{"formula": "Bi₁₆O₂₅", "sg": "P1, no. 1", "xc": "ML-r2SCAN shifted to the HSE06 gap", "refractive index at 589 nm": 2.48}
{"formula": "Zn2In2Se5", "sg": "R3m", "xc": "ML-r2SCAN+rVV10", "electron DOS mass mde [m_e]": 0.101}
{"formula": "TaMn₂CoPd₂", "sg": "Pca2₁, no. 29", "xc": "ML-r²SCAN", "real part ε1 of the complex permittivity for 633 nm light": 4.2}
{"formula": "K₄LaSmCl₁₀", "sg": "P-1, no. 2", "xc": "ML-HSE", "remark": "4f levels left out", "estimated Eg^SOC [eV]": 6.27}